A fitted model's guesses for possibly hypothetical materials

When Y6Bi2O6Te (I4/mmm) is calculated with ML-DFT-r2SCAN (remark: without LO-TO splitting), the highest-frequency Γ mode without LO–TO splitting is 557 cm^-1.
We ran ML-DFT-r2SCAN on a ZrW gate on amorphous ZrO2 (remark: a learned potential made the glass) and found that its unrelaxed Wad is 3.84 J m⁻².